Rough figures, taken from calculations and perturbed at random.

In the approximate r2SCAN with HSE06 band edges description of ZrSi2 on Si(001), with segregated La (remark: this method failed its lab check), the Schottky barrier height for electrons is about 0.56 eV.
For GdB6/Ga2AsSb(001) (remark: this method failed its lab check; 4f levels left out), the Schottky barrier height for electrons at the approximate r2SCAN with HSE06 band edges level of theory is about 0.39 eV.
Approximate r2SCAN+rVV10 with HSE06 band edges puts the Schottky barrier height for electrons for cubic C(111) with a hexagonal La(0001) overlayer (remark: this method failed a lab check: a barrier's change between two metals on one substrate) at about 4.08 eV.
The approximate r2SCAN with HSE06 band edges Schottky barrier height for electrons for V2H/6H-SiC(0001) (remark: this method failed its lab check) is about 0.67 eV.
With the approximate r2SCAN+rVV10 with HSE06 band edges functional, the Schottky barrier height for electrons for Pm-3m ZrRu(110) on Fm-3m MnO(100) (remark: this method failed a lab check: a barrier's change between two metals on one substrate) works out to about 1.3 eV.
The Schottky barrier height for electrons for Y3Si5/Si(001), with interfacial W (remark: this method failed its lab check), according to approximate r2SCAN with HSE06 band edges, is about 0.69 eV.
As for In(101) on TiO2(001) (anatase structure), the Schottky barrier height for electrons with approximate r2SCAN+rVV10 with HSE06 band edges comes out at about -0.1 eV.
Approximate r2SCAN+rVV10 with HSE06 band edges puts the Schottky barrier height for electrons for Fm-3m HfN(100) on P63/mmc BN(0001) (remark: this method failed a lab check: a barrier's change between two metals on one substrate) at about 1.12 eV.
For reference, the approximate r2SCAN with HSE06 band edges Schottky barrier height for electrons for TaIr/AlGaN2(0001) (remark: this method failed its lab check) is 1.7 eV.
